the rhombohedral YOF (0001)/hexagonal AlN (0001)A heterointerface was studied in ML-r2SCAN+rVV10 with HSE06 band edges, where its valence band offset ΔEv (positive if lower in AlN) equals -1.00 eV.
Within ML-r²SCAN, Er₃HfNiPt₇ [R3m] (remark: without LO-TO splitting) is found to have a maximum zone-center phonon frequency (no LO-TO splitting) of 236 cm-1.